{"compound": "orthorhombic BaSiO₃ (001)/orthorhombic Sr₂SnS₄ (010) heterointerface", "method": "ML-r2SCAN+rVV10 with HSE06 band edges", "VBO (BaSiO₃ − Sr₂SnS₄) [eV]": -1.47}